Estimated by a model fitted to DFT

monoclinic HfO2 (space group P21/c), Be replacing a Hf atom next to N substituting for O by ML-predicted HSE06 => reaction energy gain for Be_Hf(0) + N_O(+2) → Be_Hf–N_O(+2) 4.38 eV
Al2O3 (space group R-3c), migration of interstitial Se, corundum, charge 0 by ML-predicted r2SCAN => rate-limiting migration barrier 1.53 eV
wurtzite GaN (space group P63mc), Cl on N's site next to interstitial H by ML-estimated HSE06 => binding energy (attraction positive) for Cl_N(+2) + H_i(+1) → Cl_N–H_i(+3) -0.79 eV
silicon, O interstitial paired with Cl at an interstitial site at nearest-neighbour distance by surrogate HSE06 => binding energy of the +1 complex 0.72 eV